Formula & Symmetry & System & Functional & E$_{surf}$ [J m⁻²] \\
\hline
La$_{9}$C$_{56}$ & C2/m & (111) slab & ML-r2SCAN & 0.85 \\
Nb$_{3}$TiC$_{6}$ & P2$_{1}$/m & (30$\bar{1}$) slab & ML-r2SCAN & 1.52 \\
W$_{2}$Ti$_{4}$Si$_{5}$ & Ibam & (101) slab & ML-r2SCAN & 2.17 \\
tantalum diphosphide & P6$_{2}$22 & (20$\bar{2}$1) slab & ML-r2SCAN & 1.58 \\
Th$_{3}$LaS$_{4}$ & C2/m & (20$\bar{1}$) slab & ML-r2SCAN & 0.90 \\
Fe$_{2}$CsB$_{2}$ & Pmna & (010) slab & ML-r²SCAN+rVV10 & 0.28 \\
BiIn$_{8}$Mg$_{2}$ & P4/mmm & (100) slab & ML-PBEsol & 0.46 \\
HfBa$_{8}$Ge$_{7}$Se$_{17}$ & Pmc2$_{1}$ & (110) slab & ML-r2SCAN & 0.36 \\